Estimated by a model fitted to DFT

Fd-3m NdMg2(111) on P63/mcm Ta5N6(0001)
functional: estimated r2SCAN+rVV10
W_sep: 2.81 J m-2

WSe2(0001)/SrIn2O4(100) interface
functional: estimated r2SCAN+rVV10
W_sep: 0.42 J m-2

K(110)/ZrO2(210) (polar orthorhombic hafnia type)
functional: estimated r2SCAN+rVV10
remark: this method failed a lab check: a work of adhesion's change between two substrates
W_sep: 0.77 J m-2

Ni3Ge(110)/YGa2(10-11) interface
functional: estimated r2SCAN+rVV10
W_sep: 3.39 J m-2